ML-DFT-r2SCAN gives the Cu<sub>2</sub>La<sub>5</sub>Tl<sub>4</sub> (010) surface (Pbam) a tensile surface stress τ averaged over in-plane directions of 0.6 N/m. ML-r²SCAN+U+rVV10 predicts that lithium scandate (R-3m) has a net magnetic moment μ of 0.00 Bohr magnetons per atom. ML-r²SCAN+rVV10 shifted to the HSE06 gap gives CuLiS (R-3m) a 589 nm refractive index of 2.7. ML-DFT-r2SCAN gives CaLa<sub>2</sub>SiTe<sub>3</sub>Zn (Cm) (at 300 kelvin) a percentage of lattice thermal conductivity from wave-like tunnelling of 6. ML-DFT-r2SCAN predicts that CoMnZn2 (P4/mmm) has an elastic constant C<sub>66</sub> of 86 GPa. ML-r²SCAN+SOC predicts that BaAg3AlS4 (P3221) has a valence-band linear Rashba/Dresselhaus spin-splitting coefficient of 0.103 eV Å. ML-DFT-r2SCAN gives InIr<sub>4</sub>Y<sub>5</sub> (Fmm2) an average volume per atom of 22 Å3/atom. ML-DFT-r2SCAN gives PbGe2Br6 (C2/m) a r2SCAN band gap without spin-orbit coupling of 2.5 eV. ML-r²SCAN+rVV10 gives Br<sub>8</sub>CsHg<sub>4</sub>InK (P1) a splitting between the lowest and second-lowest conduction bands of 1.4 eV. ML-DFT-r2SCAN predicts that rubidium germanide (I4<sub>1</sub>/acd) has a ∂E<sub>g</sub>/∂p of 65 meV/GPa. ML-r²SCAN+rVV10 and r²SCAN predicts that HgZnTeSe (Cc) has an electron polaron effective mass of 0.05 m_0. ML-r²SCAN shifted to the HSE06 gap+SOC gives CaHgO<sub>6</sub>Ti<sub>2</sub> (R3) a zero-frequency electronic birefringence Δn(0) of 0.12.